Estimates, from a fitted model

Columns: ML-estimated transverse sound velocity [km/s]; ML-estimated heat of formation [eV/atom]; ML-estimated thermal conductivity [W/(m K)]
Mg2ZnP2 | 3.58, -0.69, 3.44
Ni0.22Be1.78SiO4 | 5.4, -3.00, 9.5
Sn2Se | 1.67, -0.29, 2.37
PrCo2Na2 | 1.69, 0.08, 12.3
GaMo2 | 3.28, -0.12, 20.5
Ti2ZrC | 3.74, -0.62, 23.9
Cu0.54Ag0.46InTe2 | 1.69, -0.31, 1.87
P63/mmc TbPCo | 2.99, -1.14, 7.1
Fm-3m BiKTe2 | 1.64, -0.60, 0.74
Ti2AlC0.8N0.2 | 5.4, -0.81, 31.3
BaCaSr0.25Mg0.75P2 | 3.08, -1.23, 1.60
LuNi0.95Co0.05Sb | 2.58, -0.90, 3.58
Mg2.99Ho0.01N1.8Bi0.2 | 4.64, -0.87, 5.2
Ba0.42Ni4Sb4.55Sn7.45 | 2.35, -0.27, 21.8
Zr0.36Ti0.64 | 2.58, -0.03, 16.7
CuAs2 | 2.49, -0.07, 12.7
Ag2S0.8Se0.2 | 1.26, -0.12, 0.281
I-42m SbAg3Te4 | 1.25, -0.09, 3.34
AlBr2C3GeH9O | 1.61, -0.47, 1.60
RuBe2O4 | 4.21, -2.20, 9.7
AgNb2C | 2.62, -0.27, 20.7
MgSi0.6Ge0.4O3 | 4.76, -2.93, 4.91
In0.974Ag0.026 | 0.99, -0.03, 56
CrGeSe3 | 1.95, -0.54, 2.78